A fitted model's guesses for known or invented materials.

Calculations on Si2ON2 [P63/m] with ML-DFT-r2SCAN yield a highest longitudinal-optic (LO) polar mode frequency of 1247 cm-1.
Calculations on AgAlSeS [Cc] with ML-DFT-r2SCAN yield a highest longitudinal-optic (LO) polar mode frequency of 474 cm-1.
With ML-r2SCAN and HSE06, we obtain for NiPtF6 [P-1] a highest longitudinal-optic (LO) polar mode frequency of 667 cm-1.
Calculations on MgMnTi2O6 [P42mc] with ML-r2SCAN+U and HSE06 yield a highest longitudinal-optic (LO) polar mode frequency of 791 cm-1.
Calculations on Ag3NbTe2S2 [Cmm2] with ML-r2SCAN and r2SCAN+rVV10 yield a highest longitudinal-optic (LO) polar mode frequency of 397 cm-1.
With ML-r2SCAN and r2SCAN+rVV10, we obtain for K2S [Fm-3m] a highest longitudinal-optic (LO) polar mode frequency of 235 cm-1.
With ML-r2SCAN+rVV10 and r2SCAN, we obtain for AgPTe3F6 [C2/m] a highest longitudinal-optic (LO) polar mode frequency of 859 cm-1.
Calculations on CdB10H8Br2N3 [P212121] with ML-r2SCAN+rVV10 and r2SCAN yield a highest longitudinal-optic (LO) polar mode frequency of 2981 cm-1.
Calculations on Nd3BiO7 [Cmcm] with ML-DFT-r2SCAN yield a highest longitudinal-optic (LO) polar mode frequency of 647 cm-1.
Calculations on RbLuW2O8 [C2/c] with ML-DFT-r2SCAN yield a highest longitudinal-optic (LO) polar mode frequency of 945 cm-1.
Calculations on MgGa2GeN4 [I-42m] with ML-DFT-r2SCAN yield a highest longitudinal-optic (LO) polar mode frequency of 784 cm-1.
With ML-r2SCAN and HSE06, we obtain for Ba5Si8O21 [Cc] a highest longitudinal-optic (LO) polar mode frequency of 1193 cm-1.
Calculations on Ti5Bi2O10 [Cc] with ML-DFT-r2SCAN yield a highest longitudinal-optic (LO) polar mode frequency of 792 cm-1.
Calculations on Sr21Y14Mg3Sb2P28 [Pnma] with ML-r2SCAN and r2SCAN+rVV10 yield a highest longitudinal-optic (LO) polar mode frequency of 346 cm-1.
Calculations on Na4TeO2(PO4)2 [P42/nmc] with ML-DFT-r2SCAN yield a highest longitudinal-optic (LO) polar mode frequency of 1208 cm-1.
Calculations on RbAlF4 [P21/m] with ML-DFT-r2SCAN yield a highest longitudinal-optic (LO) polar mode frequency of 736 cm-1.
With ML-r2SCAN+U and HSE06, we obtain for CrPbTaO6 [P42nm] a highest longitudinal-optic (LO) polar mode frequency of 777 cm-1.
Calculations on AgCd2GaS4 [I-42m] with ML-r2SCAN and r2SCAN+rVV10 yield a highest longitudinal-optic (LO) polar mode frequency of 363 cm-1.
With ML-DFT-r2SCAN, we obtain for K3Ta3O6(InO3)2 [P-62m] a highest longitudinal-optic (LO) polar mode frequency of 926 cm-1.
Calculations on Ba4Mg2Fe6O15 [P21/c] with ML-DFT-r2SCAN yield a highest longitudinal-optic (LO) polar mode frequency of 769 cm-1.
Calculations on In3Fe4Ag3Sn5S20 [Imma] with ML-r2SCAN and PBEsol+U yield a highest longitudinal-optic (LO) polar mode frequency of 352 cm-1.
Calculations on YCoW2O8 [P1] with ML-r2SCAN+U and HSE06 yield a highest longitudinal-optic (LO) polar mode frequency of 912 cm-1.
With ML-DFT-r2SCAN, we obtain for KInW2O8 [C2/c] a highest longitudinal-optic (LO) polar mode frequency of 959 cm-1.
Calculations on Na2SrI4 [I-42m] with ML-r2SCAN and r2SCAN+rVV10 yield a highest longitudinal-optic (LO) polar mode frequency of 175 cm-1.
Calculations on Ac2O3 [Pnna] with ML-DFT-r2SCAN yield a highest longitudinal-optic (LO) polar mode frequency of 522 cm-1.
With ML-DFT-r2SCAN, we obtain for BaV2O6 [C2/c] a highest longitudinal-optic (LO) polar mode frequency of 1039 cm-1.
Calculations on SmAlTeO6 [Cmcm] with ML-DFT-r2SCAN yield a highest longitudinal-optic (LO) polar mode frequency of 825 cm-1.
With ML-DFT-r2SCAN, we obtain for RbBiGe3O8 [P-1] a highest longitudinal-optic (LO) polar mode frequency of 931 cm-1.
With ML-r2SCAN and r2SCAN+rVV10, we obtain for ZnGaAlTe4 [I-4] a highest longitudinal-optic (LO) polar mode frequency of 324 cm-1.
With ML-r2SCAN+U and HSE06, we obtain for K6TeO6 [R-3] a highest longitudinal-optic (LO) polar mode frequency of 593 cm-1.
With ML-r2SCAN+rVV10 and r2SCAN, we obtain for Ga9Sb7Se9 [P3m1] a highest longitudinal-optic (LO) polar mode frequency of 281 cm-1.
With ML-r2SCAN and HSE06, we obtain for Sb2MnZrS6 [P21/c] a highest longitudinal-optic (LO) polar mode frequency of 357 cm-1.